# Approximate values from a learned model

We ran ML-HSE06 on N on Se's site in RhSbSe (P213) (remark: further charges may be stable) and found that its (-1/0) CTL above the VBM is 0.6 eV. When amorphous tantalum lead germanium titanium oxide (Pb/(Ta+Pb+Ge+Ti) = 0.33, Ge/(Ta+Pb+Ge+Ti) = 0.14, Ti/(Ta+Pb+Ge+Ti) = 0.09) is calculated with ML-r2SCAN+rVV10 (remark: a learned potential made the glass), the dens. is 7.2 g/cm³.